Machine-learning estimates, not calculations

film of P4/mmm TiAl (001) on Pm3̄m Sc₃InN (100)
functional: ML-r²SCAN+rVV10
work of interfacial separation: 3 J m-2

TiAl (101)/ZrN (110) interface
functional: ML-r²SCAN+rVV10
remark: this method has passed no lab check, and failed one on pairs that react
work of separation (WoS): 3.3 J m-2

film of P6₃/mmc Mg (101̄0) on R3̄m Sr₃P₂O₈ (0001)
functional: ML-r²SCAN+rVV10
remark: this method failed a lab check: work of separation
work of interfacial separation: 0.4 J m-2

I4/mcm CuAl2(110) on Pm-3m TiRu(100)
functional: ML-r²SCAN+rVV10
work of interfacial separation: 5 J m-2

Pm-3m BaSnO3(100) on Fm-3m MgS(100)
functional: ML-r²SCAN+rVV10
work of interfacial separation: 0.9 J m-2

film of Pm3̄m LaMg (110) on Fddd Ag₂SO₄ (011)
functional: ML-r²SCAN+rVV10
remark: this method failed a lab check: work of separation
work of interfacial separation: 2.7 J m-2

I4/mmm Pt2Si(100) on I41/amd ThCl4(001)
functional: ML-r²SCAN+rVV10
remark: this method failed a lab check: work of separation
work of interfacial separation: 0.5 J m-2

film of I4/mcm Mo₅Ge₃ (110) on Pm3̄m YAg (110)
functional: ML-r²SCAN+rVV10
work of interfacial separation: 2.7 J m-2